Surrogate-model predictions

When a complex of fluorine incorporated on the oxygen sublattice and zinc incorporated on the silicon sublattice in alpha-quartz silicon(IV) oxide is calculated with ML-predicted HSE06, the binding energy (energy cost of separating the pair) for neutral pair from neutral constituents is 6.48 eV.
We ran estimated HSE06 on a complex of arsenic incorporated on the carbon sublattice and tantalum incorporated on the carbon sublattice in 4H-carborundum (P6_3mc, hexagonal) (remark: shallow levels aren't counted) and found that its Ec − ε(0/+) is 0.53 eV.
We ran ML-HSE06 on Sb on Al's site next to interstitial O in α-Al2O3 (R-3c) and found that its binding energy (energy cost of separating the pair) for (Sb(Al)-O(i))^••• from Sb(Al)^•• + O(i)^• is -0.91 eV.
We ran surrogate HSE06 on a complex of aluminum incorporated on the yttrium sublattice and sulfur incorporated on the oxygen sublattice in cubic yttrium sesquioxide (Ia-3, cubic) (remark: shallow levels aren't counted) and found that its Ec − ε(-/0) is 0.19 eV.
We ran estimated HSE06 on a complex of arsenic incorporated on the oxygen sublattice and lithium incorporated on the gallium sublattice in monoclinic indium gallium zinc oxide (P2/m, monoclinic) (ordered alloy) (remark: shallow levels aren't counted) and found that its ε(2-/-) − Ev is 2.84 eV.
We ran ML-estimated HSE06 on a complex of beryllium incorporated on the hafnium sublattice and niobium incorporated on the hafnium sublattice in monoclinic hafnium(IV) oxide (P2_1/c, monoclinic) (remark: shallow levels aren't counted) and found that its Ec − ε(+/2+) is 5.18 eV.
We ran surrogate HSE06 on a complex of sulfur incorporated on the oxygen sublattice and interstitial fluorine in bixbyite diindium trioxide and found that its binding energy (energy cost of separating the pair) for (S(O)-F(i))^••• from S(O)^•••• + F(i)′ is 1.78 eV.
When migration of the sulfur interstitial in rutile tin(IV) oxide (q=-2) is calculated with ML-predicted HSE06, the migration barrier is 0.53 eV.
When a complex of a vacancy on the indium sublattice and a vacancy on the indium sublattice in CuAu-type As2GaIn (ordered alloy) is calculated with estimated HSE06, the binding energy (energy cost of separating the pair) for (V(In)-V(In))′ from V(In)′ + V(In)^× is 1.06 eV.
We ran estimated r2SCAN on Hf migration by the vacancy mechanism in W (Im-3m) (bcc, on W's site, paired with a vacancy of W) and found that its migration barrier is 1.98 eV.
When a complex of a substitutional rhenium impurity and interstitial hydrogen in diamond-cubic germanium (Fd-3m, cubic) is calculated with ML-estimated HSE06, the binding energy (energy cost of separating the pair) for p-type limit, EF = Ev is 0.7 eV.
We ran ML-predicted HSE06 on a complex of niobium incorporated on the tungsten sublattice and silicon incorporated on the selenium sublattice in 2H-tungsten(IV) selenide (P6_3/mmc, hexagonal) and found that its binding energy (energy cost of separating the pair) for neutral pair from neutral constituents is 0.18 eV.
When a complex of barium incorporated on the zirconium sublattice and interstitial hydrogen in monoclinic zirconium(IV) oxide (P2_1/c, monoclinic) is calculated with ML-predicted HSE06 (remark: shallow levels aren't counted), the ε(3-/-) − Ev is 4.29 eV.
We ran surrogate r2SCAN on migration of the bromine interstitial in wurtzite beryllium monoxide (q=+1) and found that its migration barrier is 1.57 eV.
When a complex of potassium incorporated on the calcium sublattice and a vacancy on the calcium sublattice in cubic calcium difluoride is calculated with ML-predicted HSE06, the binding energy (energy cost of separating the pair) for neutral pair from neutral constituents is 1.41 eV.
We ran surrogate HSE06 on a complex of strontium incorporated on the scandium sublattice and a vacancy on the scandium sublattice in cubic scandium sesquioxide (Ia-3, cubic) and found that its binding energy (energy cost of separating the pair) for EF = Ev + Eg/2 is -0.43 eV.